These calculated values have been blurred a little, so none is exact

| Crystal | Space group | System | Functional | Remark | Result |
|---|---|---|---|---|---|
| bulk hexagonal BN | - | C on B's site next to C on B's site | approximate HSE06 | - | E(0/-1) − E_VBM 5.17 eV |
| wurtzite GaN | - | S-on-N substitution adjacent to a single H interstitial | approximate HSE06 | - | ε(+2/0) referenced to the valence band edge 2.15 eV |
| monoclinic ZrO2 | - | vacancy left by a missing O atom and the Ga_Zr substitutional defect side by side | approximate HSE06 | - | transition level for +2/+1 relative to the VBM 0.02 eV |
| Hf0.5Zr0.5O2 in hafnia's polar orthorhombic form, with Hf and Zr in alternate (001) planes | - | first-neighbour pair formed by the C-on-O substitution and the Ga_Hf substitutional defect | approximate HSE06 | the host may rearrange around C_O–Ga_Hf(+5); C_O–Ga_Hf(+5) may not be converged | +5/+3 level, VBM-referenced 2.45 eV |
| monoclinic HfO2 | - | V_O vacancy beside an Y_Hf substitution | approximate HSE06 | - | 0/-1 thermodynamic level (from VBM) 5.04 eV |
| InGaZnO4 | P2/m | vacant indium site beside tungsten in place of one indium atom, an ordered alloy | approximate HSE06 | - | transition level for +2/+1 relative to the VBM 0.69 eV |
| 4H-SiC | - | substitutional S on the C site adjacent to a vacant C site | approximate HSE06 | - | ε(+2/+1) above the valence band maximum 1.48 eV |
| wurtzite AlN | - | Ti_Al substitution beside Ge in place of one Al atom | approximate HSE06 | - | transition level above valence band (+1/-1) 4.24 eV |